Estimates from a network trained on simulations for materials that may not exist.

compound	symmetry	method	mean electron effective mass [m_e]
Ge17H13VO3	P-1	ML-r2SCAN+rVV10	2.7
CsRb2MnP2O8	C2/m	ML-r2SCAN+U	8
Ge(BF4)2	C2	ML-r2SCAN+rVV10	1.9
Cr2ScBiO6	R3	ML-r2SCAN+U	1.4
N26H26Se2	P-1	ML-r2SCAN+rVV10	5
PdMg2O4	Cmmm	ML-r2SCAN meta-GGA	1.0
Tb3Si2WBr3O12	P-1	ML-r2SCAN meta-GGA	5
ordered Cs0.75Rb0.25Tl2F7	P1	ML-r2SCAN meta-GGA	0.7
Zn2TeO3Cl2	Pccn	ML-r2SCAN+rVV10	4
disilicon dinitride oxide (Si2ON2)	Cc	ML-r2SCAN meta-GGA	0.5
Au3GdO6	I41/a	ML-r2SCAN meta-GGA	2.5
PbSiO3	Pm-3m	ML-r2SCAN meta-GGA	0.26
SrMn3C4O12	R32	ML-r2SCAN+U	1.9
YGd3O6	R-3	ML-r2SCAN+rVV10	0.6
InRb3P2O8	P-3m1	ML-r2SCAN meta-GGA	0.5
OsBa2N4	P21/m	ML-r2SCAN meta-GGA	1.3
As2S	C2	ML-r2SCAN+rVV10	0.4
Bi3K4SbO12	C2221	ML-r2SCAN meta-GGA	0.5
Ta3YO9	C2	ML-r2SCAN meta-GGA	1.1
C5H14F2N2O3Pt	P-1	ML-r2SCAN+rVV10	6
Sn2ZrGeSe8	P2	ML-r2SCAN+rVV10	0.5
ZnGeF4	P21/c	ML-r2SCAN meta-GGA	0.9
C2H4CdN8O2	P-1	ML-r2SCAN+rVV10	7
KInS2O8	R-3	ML-r2SCAN meta-GGA	0.7
InCu2LaO5	I4/mcm	ML-r2SCAN meta-GGA	1.5
BaRu(SrO4)2	C2/m	ML-r2SCAN meta-GGA	3
K2BiSbPdS6	Pnma	ML-r2SCAN+rVV10	0.9
Rh3FeF8	P1	ML-r2SCAN+U	6
Cs2N2Te	R-3m	ML-r2SCAN+rVV10	1.1
TaLiSF4	P4/nmm	ML-r2SCAN meta-GGA	3
ordered Cs0.5K0.5GaO2	Pbca	ML-r2SCAN+rVV10	0.4
WCrMnO6	P-1	ML-r2SCAN+U	4